Predictions of a model fitted to DFT for known or invented materials (not calculations):

[ML-r2SCAN+rVV10] Pb(111) on Al-ended Nb2AlC(0001) (211 MAX structure) (remark: this method failed a lab check): work of interfacial separation per unit area = 1.58 J/m²
[ML-r2SCAN+rVV10] amorphous Al59Si21K20 oxide (remark: a learned potential made the glass): mass density (ρ) = 2.52 g/cm3
[an ML model of a dielectric-dependent hybrid with spin–orbit coupling] KTa0.75Nb0.25O3/SrTiO3 on Ba0.5Ca0.5TiO3(001) (remark: this method failed a lab check): conduction band offset E_c(SrTiO3) − E_c(KTa0.75Nb0.25O3) = 0.32 eV
[ML-r2SCAN] Sc2W2C3 (Imma): bulk modulus = 217 GPa